Estimates, from a fitted model

# ML-estimated linear thermal expansivity [10⁻⁶/K]; ML-estimated Debye temperature [K]; ML-estimated total thermal conductivity [W/(cm K)]
Os0.92Pt0.08N3 is 6.5 342 0.201
Pt<sub>0.99</sub>Ru<sub>0.01</sub> is 9.0 236 0.58
FeNO<sub>3</sub> is 17.2 389 0.054
C<sub>0.99</sub>B<sub>0.01</sub> is 1.4 2090 13.0
Ir<sub>6</sub>MnO<sub>13</sub> is 4.8 408 0.436
O<sub>6</sub>SeSrW is 15.8 283 0.0176
BIr is 6.9 310 0.354
SeF6 is 35.3 152 0.0147
Mn0.19V0.81 is 9.4 427 0.328
As<sub>6</sub>CoTe<sub>2</sub> is 13.1 259 0.0223
PdV is 9.9 398 0.362
Ba<sub>11</sub>Ga<sub>14</sub>O<sub>32</sub> is 8.5 316 0.0301
cerium monocarbide (CeC) is 9.1 286 0.106
NdO<sub>6</sub>Sr<sub>2</sub>V is 8.7 385 0.0189
chromium(III) arsenite (CrAsO<sub>3</sub>) is 11.8 445 0.0418
Mn<sub>2</sub>O<sub>6</sub>Si is 6.4 682 0.106
AgAs<sub>2</sub>HgY is 13.9 216 0.0119
AlFeSe2O is 9.9 247 0.0256
Au<sub>5</sub>I<sub>21</sub>La<sub>2</sub> is 26.6 103 0.00400
In<sub>0.84</sub>Sn<sub>0.16</sub> is 27.9 116 0.473
diphosphorus trisulfide (P<sub>2</sub>S<sub>3</sub>) is 25.5 226 0.0291
NbON2 is 6.5 527 0.104
LaCr0.86Mg0.14O3 is 8.8 524 0.0396
Ge<sub>3</sub>Sc<sub>4</sub>Se is 12.5 401 0.126